These calculated values have been blurred a little, so none is exact

## wurtzite GaN, F on N's site next to Li on Ga's site
approximate HSE06 results
stabilization energy of the pair in F_N(+2) + Li_Ga(-1) → F_N–Li_Ga(+1): 1.53 eV

## HfO2 (space group Pca21), Mg_Hf-Si_Hf complex
approximate HSE06 results
remark: the host may rearrange around Mg_Hf–Si_Hf(0); the host may rearrange around Mg_Hf(0)
defect-pair binding energy for Mg_Hf(0) + Si_Hf(0) → Mg_Hf–Si_Hf(0): 2.25 eV

## α-Al2O3, C_Al-La_Al complex
approximate HSE06 results
reaction energy gain for C_Al(+1) + La_Al(0) → C_Al–La_Al(+1): 0.68 eV

## 4H-SiC, nearest-neighbour pair of a single N atom replacing C and the H interstitial
approximate HSE06 results
binding energy (positive if they attract) (between neutral defects): 3.26 eV